Predictions of a model fitted to DFT for real and hypothetical materials.

Calculations on O4 P1 Ta1 (No. 11) with ML-r²SCAN+rVV10 (remark: without LO-TO splitting) yield a highest-frequency Γ mode without LO–TO splitting of 1105 cm-1.

Calculations on Cs1 F4 Lu1 (No. 198) with ML-r²SCAN (remark: without LO-TO splitting) yield a highest-frequency Γ mode without LO–TO splitting of 503 cm-1.

With ML-r²SCAN, we obtain for Ag1 O3 Y1 (No. 57) (remark: without LO-TO splitting) a highest-frequency Γ mode without LO–TO splitting of 669 cm-1.

With ML-HSE06, we obtain for ZrSn7S16 (Immm) (remark: without LO-TO splitting) a highest-frequency Γ mode without LO–TO splitting of 371 cm-1.

Calculations on Ac1 O3 Ti1 (No. 14) with ML-r²SCAN (remark: without LO-TO splitting) yield a highest-frequency Γ mode without LO–TO splitting of 651 cm-1.

With ML-r²SCAN, we obtain for Al14 Hf7 Mg1 Pm1 (No. 59) (remark: without LO-TO splitting) a highest-frequency Γ mode without LO–TO splitting of 368 cm-1.

Calculations on Li3Mg6Zn3Sb7 (Cc) with ML-r²SCAN+rVV10 (remark: without LO-TO splitting) yield a highest-frequency Γ mode without LO–TO splitting of 325 cm-1.

With ML-PBEsol+U, we obtain for ScNbV2Ni2O11 (P-1) (remark: without LO-TO splitting) a highest-frequency Γ mode without LO–TO splitting of 911 cm-1.

Calculations on C4H6O2S4 (P-1) with ML-r²SCAN (remark: without LO-TO splitting) yield a highest-frequency Γ mode without LO–TO splitting of 3236 cm-1.

With ML-r²SCAN, we obtain for hydrogen iodate (No. 86) (remark: without LO-TO splitting) a highest-frequency Γ mode without LO–TO splitting of 3363 cm-1.

Calculations on Cl2 F8 V1 (No. 12) with ML-r²SCAN+U+rVV10 (remark: without LO-TO splitting) yield a highest-frequency Γ mode without LO–TO splitting of 794 cm-1.

With ML-r²SCAN, we obtain for F2 Mg2 Nb1 O6 Ta1 (No. 3) (remark: without LO-TO splitting) a highest-frequency Γ mode without LO–TO splitting of 873 cm-1.